Surrogate-model predictions

compound; system; theory; result
4H-SiC; Au on C's site next to Ba on Si's site; estimated HSE06; binding energy (positive if they attract) (between neutral defects) 2.55 eV
polar orthorhombic HfO2; Sc_Hf substitution paired with a Mn atom at an interstitial site; ML-predicted HSE06; association energy for Sc_Hf(-1) + Mn_i(0) → Sc_Hf–Mn_i(-1) 0.22 eV